Formula	Method	Remark	Electron barrier [eV]
BaSi6 on Si(111)	ML-r²SCAN with HSE06 band edges	this method failed a lab check	0.66
Ti$_{3}$AlC$_{2}$/3C-SiC(110)	ML-r²SCAN with HSE06 band edges	this method failed a lab check	0.48
Ti$_{5}$Ge$_{3}$/diamond(110)	ML-r²SCAN with HSE06 band edges	this method failed a lab check	4.35
HfSi$_{2}$/N-terminated diamond(110)	ML-r²SCAN with HSE06 band edges	this method failed a lab check	2.71
RhSn/Ge(001)	ML-r²SCAN with HSE06 band edges	this method failed a lab check	0.64
YB$_{12}$/GaN(10$\bar{1}$0)	ML-r²SCAN with HSE06 band edges	this method failed a lab check	0.73
HfGe$_{2}$/4H-SiC(0001)	ML-r²SCAN with HSE06 band edges	this method failed a lab check	1.08
CuZn/AlGaSb$_{2}$(001)	ML-r²SCAN with HSE06 band edges	this method failed a lab check	0.49
FeSn/Si(110), with Te segregation	ML-r²SCAN with HSE06 band edges	this method failed a lab check	0.28
TaGe2 on InAlAs2(110)	ML-r²SCAN with HSE06 band edges	this method failed a lab check	0.53
VNi$_{2}$/GaN(000$\bar{1}$)	ML-r²SCAN with HSE06 band edges	this method failed a lab check	0.77
YGa$_{6}$/Ga$_{2}$AsSb(110)	ML-r²SCAN with HSE06 band edges	this method failed a lab check	0.07